Properties predicted by machine learning for possibly hypothetical materials.

ML-r2SCAN gives B2 Fe1 Ru1 (Pmn21, #31) a transverse acoustic velocity of 4.13 km/s.
ML-r²SCAN shifted to the HSE06 gap predicts that Ag1 B1 O4 Zn2 (I-42m, #121) has a theoretical maximum power conversion efficiency of a 0.5 μm thick solar cell from direct absorption of 2.7 %.
ML-r2SCAN predicts that Cd1 F1 P1 Sr1 (P4/nmm, #129) has a m_dh* of 2.86 m_e.
ML-r²SCAN+U shifted to the HSE06 gap predicts that Mg2MnNiB2O8 (Pc) has a photon energy hν at the 1 per micron onset of direct absorption of 2.75 eV.